Compound	Symmetry	Case	Functional	Result
Ca2Sc4P3O2	I4/mmm	(213) surface plane	ML-RPBE	adsorption energy of atomic nitrogen at the GGA-RPBE level -1.9 eV
Lu3Ag4Ge4	Immm	(110) surface	ML-RPBE	adsorption energy of atomic carbon at the GGA-RPBE level 2.8 eV
Ni3(PO4)2	R-3m	(01-12) surface plane	ML-r2SCAN meta-GGA	r²SCAN adsorption energy of H 0.1 eV
In2Ni2Cu	Cmmm	(010) surface plane	an ML model of the study of adsorption in HSE06 (starting from r2SCAN's structures)	adsorption energy E_ads of H at the HSE06 level -0.4 eV
tetragonal tungsten bronze Ba3Nb5O15	-	(301) surface plane	an ML model of the study of adsorption in HSE06+D4 (starting from r2SCAN's structures)	Cl adsorption energy (HSE06+D4) -2.2 eV
Sn7Ni3	Amm2	(160) surface plane	ML-r2SCAN meta-GGA	r²SCAN adsorption energy of O 0.5 eV
CrSc2	I4_1/amd	(116) surface plane	an ML model of the study of adsorption in HSE06+D4 (starting from r2SCAN's structures)	adsorption energy E_ads of OH calculated using HSE06 with the D4 dispersion correction -2.8 eV
Y2RuSi2	C2/m	(010) surface plane	an ML model of the study of adsorption in HSE06+D4 (starting from r2SCAN+rVV10's structures)	O adsorption energy (HSE06+D4) -2.7 eV
CeMoC2	Pnma	(101) surface plane	an ML model of the study of adsorption in HSE06 (starting from r2SCAN's structures)	adsorption energy E_ads of CO calculated with the HSE06 hybrid functional -1.8 eV
Fe6Ti4O15	P-1	(10-1) surface plane	ML-RPBE	adsorption energy of atomic oxygen at the GGA-RPBE level 1.1 eV
ScW3B4	Pmm2	(111) surface plane	ML-RPBE	adsorption energy of atomic hydrogen at the GGA-RPBE level -0.5 eV
NbCuSi3Pt2	Pnma	(210) surface	ML-RPBE	adsorption energy of atomic carbon at the GGA-RPBE level 2.5 eV
Ti3WGe2	P-3m1	(0001) surface	an ML model of the study of adsorption in HSE06 (starting from r2SCAN's structures)	adsorption energy E_ads of OH calculated with the HSE06 hybrid functional -2.1 eV
BaIr3Zn2	P6/mmm	(21-31) surface	ML-r2SCAN meta-GGA	NH3 adsorption energy (r2SCAN) -1.0 eV
Pt2Zn3	R-3m	(10-17) surface plane	ML-RPBE	adsorption energy of atomic hydrogen at the GGA-RPBE level -0.2 eV
HfSn3Ge2	C2/m	(11-3) surface plane	ML-RPBE	adsorption energy of atomic oxygen at the GGA-RPBE level -0.9 eV
SrTe	R-3m	(0001) surface plane	ML-RPBE	RPBE adsorption energy of CO -0.1 eV
Mg3Cu3Ir2Pt6	P2_1/m	(100) surface plane	ML-BEEF-vdW, on RPBE's structures	E_ads(H) from BEEF-vdW -0.5 eV
YScC	C2/m	(001) surface plane	ML-RPBE	adsorption energy of atomic hydrogen at the GGA-RPBE level -1.0 eV
Fr16MnCd7Se16	Ibam	(010) surface	an ML model of the study of adsorption in HSE06 (starting from r2SCAN+rVV10's structures)	adsorption energy E_ads of CO calculated with the HSE06 hybrid functional -0.1 eV
CsRbNa4Y6Te12	C2/m	(20-1) surface	ML-RPBE	adsorption energy of atomic nitrogen at the GGA-RPBE level 1.5 eV
MnMo3N4	Pm	(001) surface plane	ML-r2SCAN meta-GGA	r²SCAN adsorption energy of N -0.5 eV
Ga10Si2O19	Cmc2_1	(110) surface plane	an ML model of the study of adsorption in HSE06+D4 (starting from r2SCAN's structures)	adsorption energy E_ads of OH calculated using HSE06 with the D4 dispersion correction 1.4 eV
HfNb5N4	C2/m	(100) surface plane	an ML model of the study of adsorption in HSE06+D4 (starting from r2SCAN's structures)	S adsorption energy (HSE06+D4) -3.8 eV